Estimates, from a fitted model

# ML-estimated volume per atom V₀ [Å³]
PtErO$_4$ is 11.89
CsAsH3NO3 is 14.55
Rh$_4$Bi$_8$Y$_3$ (space group #55) is 23.8
Na$_2$BaGeO$_4$ is 15.10
B$_3$O$_2$Y$_2$ is 11.64
Sr$_3$P$_6$H$_{20}$Hg$_6$O$_{22}$ is 12.54
TcF3 is 13.85
Cu$_2$ZnSiSe$_3$S (space group #8) is 20.4
ZrLiAs$_2$H$_3$O$_9$ is 11.41
NbSiCo is 13.44
KCu2O3 is 14.59
Cs2SnBr4.99Cl1.01 is 35.0
In$_{23}$Gd$_6$C is 24.4
ZrEr$_2$Sm$_2$O$_8$ is 13.90
SrCe2CoS5 is 22.3
Tl2Ca3Se6O18 (space group P-1) is 15.89
CaY2NiO5 is 12.42
Na$_2$CsH$_2$OF$_3$ is 14.14
Mo$_2$TaCsO$_9$ is 17.69
EuLiAsS$_4$ is 22.5
Cu$_4$Gd$_3$Ge$_4$ is 17.84
Hg$_2$CS$_2$O$_6$ is 16.02
TiZn0.33Ga0.67 is 15.85
Zr6Cd2Sn is 22.2
NaH4AuI4O2 is 23.1
CuEr2NiO5 is 11.84
K2VLiS4 is 25.3
IrSb is 18.86
LuLi$_2$K$_5$F$_{10}$ is 15.44
K3TmSb2O8 is 15.92
WRh is 14.52
SiCu2O4 is 10.56